Estimates from a network trained on simulations for known or invented materials (not calculations):

tetragonal RhSi₂V₅ in P4̄m2, no. 115 was studied in ML-r²SCAN+D4, where its ΔEf equals -0.6 eV atom⁻¹.
a cubic ZrRu(111)/cubic InSb(110) stack was studied in ML-r²SCAN+rVV10 with HSE06 band edges (remark: this method failed a lab check), where its barrier height ΦBn equals -0.2 eV.
A Cu vacancy in trigonal As₂CuInSe₆ in P3̄1c, no. 163 was studied in ML-r²SCAN+rVV10 with HSE06 band edges (remark: further charges may be stable), where its ε(0/-1) − Ev equals 0.2 eV.
Within ML-r²SCAN+rVV10, tetragonal Cu₂PbS₄Ti in P4/n, no. 85 (at 300 K) is found to have an isotope-pure lattice thermal conductivity (LTC) of 0.9 W/m-K.